ML estimates for known or invented materials (not simulated directly)

[ML-DFT (r2SCAN)] Sc3BeInS7 in P6_3: optical dielectric constant = 7.15
[ML-HSE06 + spin-orbit coupling] In0.6875Ga0.3125As/InAs on Zn0.25Cd0.75Se(001) (remark: this method failed a lab check): conduction band offset of InAs with respect to In0.6875Ga0.3125As = -0.06 eV
[ML-r²SCAN+rVV10 with HSE06 band edges] barium fluoride (110) on InGaP2(001) [zincblende (100)]: valence band offset of BaF2 with respect to InGaP2 = -5.30 eV
[ML-DFT (r2SCAN)] EuRu2As2 in P2/m: resistivity ρ at 300 K = 48 μΩ cm
[ML-r²SCAN+rVV10 with HSE06 band edges] monolayer gallium telluride/niobium carbide (100) (remark: this method failed a lab check): φ_Bn = 0.30 eV
[ML-r²SCAN+rVV10 with HSE06 band edges] titanium(III) oxide (01-12) on strontium metaantimonate (10-11) (remark: this method failed a lab check): φ_Bn = 0.45 eV
[ML-DFT (r2SCAN)] Cd4MnS5 in P-1: bulk modulus K = 60 GPa
[ML-hybrid DFT (HSE06)] Ca2OsH6 in Fm-3m, (110) surface, from the bulk band edges: ionization potential = 5.59 eV
[ML-r²SCAN with HSE06 band edges] CdGeAs2 in I-42d, Ge_Cd (remark: further charges may be stable): E(+/0) - E_VBM = 0.48 eV
[ML-DFT (r2SCAN)] La4Nd2MnIn4Co8 in Amm2: E_f = -0.17 eV per atom
[ML-DFT (r2SCAN)] Ca12MgNb4Ga12Ge3 in P4/mmm: resistivity ρ at 300 K = 63 μΩ cm
[an ML model of the study of adsorption in HSE06+D4 (starting from r²SCAN's structures)] CdSiP2 in I-42d, (110) surface: E_ads of CO (HSE06+D4) = -0.49 eV
[ML-DFT (r2SCAN)] IrZn2Sb in P2_1, (110) surface: work function Φ = 4.45 eV
[ML-r²SCAN with HSE06 band edges] tantalum diboride/aluminum nitride (0001) (remark: this method failed a lab check): φ_Bn = 2.74 eV
[ML-r²SCAN+rVV10] amorphous Mo53P34Sr13 oxide (remark: a learned potential made the glass): elastic modulus (E) = 42.5 GPa
[ML-r²SCAN+rVV10] lithium(110) coating on scheelite-type strontium molybdate (001) (remark: this method failed a lab check): interfacial cleavage energy = 1.06 J m-2
[ML-r²SCAN+U] Sr4MnTiO8 in Cmmm: E_f = -3.09 eV per atom
[ML-r²SCAN+rVV10] SnCl4·3H2O in P21/c: estimated band-gap energy = 3.78 eV
[ML-r²SCAN+rVV10] copper dialuminide (101) deposited on orthorhombic cesium lead bromide (010) (remark: this method failed a lab check): work of separation (WoS) = 0.59 J m-2
[ML-r²SCAN+rVV10] monolayer germanium monosulfide/osmium(0001): unrelaxed work of separation W_sep = 2.40 J m-2
[ML-DD-RSH-CAM] Ag7TaS6 in Pc, W_Ta (remark: further charges may be stable): E(0/-) - E_VBM = 1.81 eV
[ML-DFT (r2SCAN)] Sc2Zn5Pd2W in Cm: plasma energy = 3.16 eV
[ML-DFT (r2SCAN)] CaRuO4 in Pbcn, (111) surface: surface energy per unit area = 0.56 J m-2
[ML-r²SCAN+rVV10] monolayer arsenene/tantalum nitride (110): unrelaxed work of separation W_sep = 3.05 J m-2